Surrogate-model predictions

When a film of tetragonal Sn(110) on trigonal MgO$_2$H$_2$(0001) is calculated with ML-r²SCAN+rVV10 (remark: this method failed a lab check: work of separation), the ideal work of separation is 0.24 J m⁻².
We ran ML-r²SCAN+rVV10 on a film of rhombohedral InGaZnO$_4$(11$\bar{2}$0) on tetragonal Sm$_2$O$_2$Te(103) and found that its ideal work of separation is 1.36 J m⁻².
When a film of tetragonal Ta$_2$B(101) on rhombohedral BiFeO$_3$(11$\bar{2}$0) is calculated with ML-r²SCAN+rVV10 (remark: this method failed a lab check: work of separation), the ideal work of separation is 3.85 J m⁻².
We ran ML-r²SCAN+rVV10 on a film of PuBr3-type DyCl$_3$(021) on rhombohedral MgPdF$_6$(01$\bar{1}$2) and found that its ideal work of separation is 0.25 J m⁻².
We ran ML-r²SCAN+rVV10 on a film of hexagonal V$_2$AlC(10$\bar{1}$0) on hexagonal AuSn(10$\bar{1}$1) and found that its ideal work of separation is 1.66 J m⁻².
We ran ML-r²SCAN+rVV10 on a film of tetragonal Ta$_2$Se(001) on rock-salt LaBi(100) and found that its ideal work of separation is 0.6 J m⁻².
We ran ML-r²SCAN+rVV10 on a film of cubic NdB$_6$(111) on tetragonal BaNb$_4$O$_6$(001) and found that its ideal work of separation is 1.15 J m⁻².
When a film of hexagonal Re(10$\bar{1}$1) on cubic RbAu(110) is calculated with ML-r²SCAN+rVV10 (remark: this method failed a lab check: work of separation), the ideal work of separation is 1.66 J m⁻².
When a film of NaTl-type LiGa(111) on cubic InP(111)B is calculated with ML-r²SCAN+rVV10 (remark: this method failed a lab check: work of separation), the ideal work of separation is 1.49 J m⁻².
We ran ML-r²SCAN+rVV10 on Ag(111)/Sn-ended Zr$_2$SnC(0001) (remark: this method has passed no lab check, and failed one on pairs that react) and found that its ideal work of separation is 1.97 J m⁻².
We ran ML-r²SCAN+rVV10 on a film of hexagonal TaS$_2$(0001) on orthorhombic Hf$_3$AlN(010) and found that its ideal work of separation is 3.24 J m⁻².
When a film of bcc Mo(110) on hexagonal NbB$_2$(10$\bar{1}$1) is calculated with ML-r²SCAN+rVV10, the ideal work of separation is 4.5 J m⁻².
We ran ML-r²SCAN+rVV10 on a film of cubic ZnS(110) on cubic Li$_2$AgSb(110) and found that its ideal work of separation is 0.62 J m⁻².
When a film of hexagonal CaAgAs(10$\bar{1}$0) on orthorhombic ScAlO$_3$(110) is calculated with ML-r²SCAN+rVV10, the ideal work of separation is 1.17 J m⁻².
We ran ML-r²SCAN+rVV10 on a film of cubic FeNi$_3$(110) on tetragonal Sr$_4$As$_2$O(101) (remark: this method failed a lab check: work of separation) and found that its ideal work of separation is 1.52 J m⁻².
When a film of rhombohedral RbSmS$_2$(10$\bar{1}$4) on orthorhombic Rh$_2$S$_3$(010) is calculated with ML-r²SCAN+rVV10, the ideal work of separation is 0.68 J m⁻².
When R-3m CdCN2(01-12) on R-3m GaGeTe(0001) is calculated with ML-r²SCAN+rVV10, the ideal work of separation is 0.36 J m⁻².
When a film of hexagonal Tm(0001) on cubic ZrRu(100) is calculated with ML-r²SCAN+rVV10, the ideal work of separation is 4.42 J m⁻².
We ran ML-r²SCAN+rVV10 on Pm-3m MgAu(110) on P42/mnm MgF2(110) (remark: this method failed a lab check: work of separation) and found that its ideal work of separation is 0.62 J m⁻².
We ran ML-r²SCAN+rVV10 on P6/mmm LaCu2(10-11) on Fm-3m LaH2(111) and found that its ideal work of separation is 1.33 J m⁻².
We ran ML-r²SCAN+rVV10 on a film of δ-Ni$_2$Si(001) on hexagonal Ti$_3$Se$_4$(10$\bar{1}$0) and found that its ideal work of separation is 2.21 J m⁻².
When R-3m KTbS2(0001) on I4/mmm Th2N2Te(101) is calculated with ML-r²SCAN+rVV10, the ideal work of separation is 0.92 J m⁻².
We ran ML-r²SCAN+rVV10 on a film of rhombohedral Y$_2$C(10$\bar{1}$4) on α-GaGeTe(0001) (remark: this method failed a lab check: work of separation) and found that its ideal work of separation is 1.15 J m⁻².
When a film of bcc Mo(110) on scheelite-type SrZnF$_4$(101) is calculated with ML-r²SCAN+rVV10 (remark: this method failed a lab check: work of separation), the ideal work of separation is 1.29 J m⁻².
When a film of cubic HfB$_{12}$(100) on pyrochlore La$_2$Sn$_2$O$_7$(100) is calculated with ML-r²SCAN+rVV10 (remark: this method failed a lab check: work of separation), the ideal work of separation is 2.03 J m⁻².
We ran ML-r²SCAN+rVV10 on a film of rhombohedral B$_{13}$C$_2$(01$\bar{1}$2) on hexagonal WS$_2$(0001) (remark: this method failed a lab check: work of separation) and found that its ideal work of separation is 0.6 J m⁻².
When a film of orthorhombic FeP$_2$(101) on spinel MgIn$_2$S$_4$(100) is calculated with ML-r²SCAN+rVV10, the ideal work of separation is 0.88 J m⁻².
When a film of hcp Os(0001) on chalcopyrite CaGeN$_2$(100) is calculated with ML-r²SCAN+rVV10 (remark: this method failed a lab check: work of separation), the ideal work of separation is 3.32 J m⁻².
When a film of orthorhombic W$_2$C(010) on tetragonal MoSi$_2$(001) is calculated with ML-r²SCAN+rVV10, the ideal work of separation is 4.33 J m⁻².
We ran ML-r²SCAN+rVV10 on a film of hexagonal C(0001) on orthorhombic In$_4$Te$_3$(010) (remark: this method failed a lab check: work of separation) and found that its ideal work of separation is 0.22 J m⁻².
When a film of β-Mn-type Mo$_3$Al$_2$C(110) on cubic RbAu(110) is calculated with ML-r²SCAN+rVV10 (remark: this method failed a lab check: work of separation), the ideal work of separation is 1.46 J m⁻².
We ran ML-r²SCAN+rVV10 on a film of C49 ZrSi$_2$(010) on tetragonal SrMoO$_4$(112) (remark: this method failed a lab check: work of separation) and found that its ideal work of separation is 1.82 J m⁻².